A fitted model's guesses for possibly hypothetical materials.

With ML-r2SCAN+rVV10, we obtain for VP5O15 in P2_1/m a largest sphere-integrated spin magnetic moment of 0.81 Bohr magnetons. With ML-DFT (r2SCAN), we obtain for Sc3MnRu4 intermetallic in P4/mmm a largest sphere-integrated spin magnetic moment of 3.60 Bohr magnetons. With ML-DFT (r2SCAN), we obtain for calcium uranium nitride (Ca2UN3) in Fddd a largest sphere-integrated spin magnetic moment of 0.91 Bohr magnetons. Calculations on YCoNiZn intermetallic in F-43m with ML-DFT (r2SCAN) yield a largest sphere-integrated spin magnetic moment of 1.49 Bohr magnetons. With ML-r2SCAN+U, we obtain for molybdenum zirconium tin oxide (MoZrSnO6) in P4_2nm a largest sphere-integrated spin magnetic moment of 1.16 Bohr magnetons. Calculations on Cr12SiGa3 in Pmmm with ML-DFT (r2SCAN) yield a largest sphere-integrated spin magnetic moment of 2.75 Bohr magnetons. With ML-DFT (r2SCAN), we obtain for Y6Cr2Si3BiPt9 in Immm a largest sphere-integrated spin magnetic moment of 3.21 Bohr magnetons. Calculations on Rh2MoGa intermetallic in P4/mmm with ML-DFT (r2SCAN) yield a largest sphere-integrated spin magnetic moment of 0.41 Bohr magnetons. With ML-r2SCAN+U+rVV10, we obtain for lithium calcium manganese chloride (Li2CaMnCl6) in C222 a largest sphere-integrated spin magnetic moment of 4.48 Bohr magnetons. With ML-r2SCAN+U, we obtain for chromium niobium oxide (CrNb2O6) in C2/c a largest sphere-integrated spin magnetic moment of 2.92 Bohr magnetons. Calculations on Li2CoPb7O9F22 in P21/c with ML-r2SCAN+U+rVV10 yield a largest sphere-integrated spin magnetic moment of 2.78 Bohr magnetons. With ML-DFT (r2SCAN), we obtain for Ba3CoAs2 in P-4m2 a largest sphere-integrated spin magnetic moment of 1.83 Bohr magnetons. With ML-DFT (r2SCAN), we obtain for Ti3Cr3In2Mo2C4 in Pm a largest sphere-integrated spin magnetic moment of 1.93 Bohr magnetons. With ML-DFT (r2SCAN), we obtain for barium cobalt molybdenum arsenide (Ba2CoMo3As4) in Cm a largest sphere-integrated spin magnetic moment of 1.35 Bohr magnetons. Calculations on Sc3GaNi2 in P4/mmm with ML-DFT (r2SCAN) yield a largest sphere-integrated spin magnetic moment of 0.36 Bohr magnetons. With ML-DFT (r2SCAN), we obtain for Ti5Al5Cr5Co3O2 in P2_1/m a largest sphere-integrated spin magnetic moment of 2.49 Bohr magnetons. With ML-r2SCAN+rVV10, we obtain for MnSbTe2 in P2_1/m a largest sphere-integrated spin magnetic moment of 4.04 Bohr magnetons. Calculations on SbH3CoNa3O7P2 in P2_1/m with ML-r2SCAN+rVV10 yield a largest sphere-integrated spin magnetic moment of 2.32 Bohr magnetons. With ML-r2SCAN+U, we obtain for Ba2CoTeO6 in C2/m a largest sphere-integrated spin magnetic moment of 2.65 Bohr magnetons. Calculations on Li2PdIrF8 in P42/mmc with ML-DFT (r2SCAN) yield a largest sphere-integrated spin magnetic moment of 1.03 Bohr magnetons. Calculations on V4GeSiN2 in P-6m2 with ML-DFT (r2SCAN) yield a largest sphere-integrated spin magnetic moment of 0.91 Bohr magnetons. Calculations on MnNb6Ni3Rh8 intermetallic in Amm2 with ML-DFT (r2SCAN) yield a largest sphere-integrated spin magnetic moment of 3.60 Bohr magnetons. With ML-r2SCAN+U, we obtain for calcium zinc manganese oxide (CaZn6MnO8) in P4/mmm a largest sphere-integrated spin magnetic moment of 4.15 Bohr magnetons. With ML-DFT (r2SCAN), we obtain for VGa intermetallic in P4/mmm a largest sphere-integrated spin magnetic moment of 1.61 Bohr magnetons.